Surrogate-model predictions

## TiSe2(0001) on an AgAlTe2(101) substrate
ML-estimated r2SCAN+rVV10 results
remark: this method failed a lab check: work of separation
W_sep: 0.22 J/m2

## Cu(100) on a PbTe(110) substrate
ML-estimated r2SCAN+rVV10 results
remark: this method failed a lab check: work of separation
W_sep: 1.28 J/m2

## V5Si3(110) on a NbSi2(10-10) substrate
ML-estimated r2SCAN+rVV10 results
W_sep: 4.24 J/m2

## Ba3SnO(100) on a Mo3Ge(100) substrate
ML-estimated r2SCAN+rVV10 results
W_sep: 2.04 J/m2

## PtS2(0001) on a MgF2(100) substrate
ML-estimated r2SCAN+rVV10 results
W_sep: 0.24 J/m2

## Ca(001) coating on ZnTiO3(10−14)
ML-estimated r2SCAN+rVV10 results
remark: this method failed a lab check: a work of adhesion's change between two substrates
W_sep: 2.1 J/m2

## Sr3Ti2O7(001) on a PbSb2O6(10-12) substrate
ML-estimated r2SCAN+rVV10 results
W_sep: 1.26 J/m2

## BaAg5(10-10) on a TcP3(100) substrate
ML-estimated r2SCAN+rVV10 results
remark: this method failed a lab check: work of separation
W_sep: 1.55 J/m2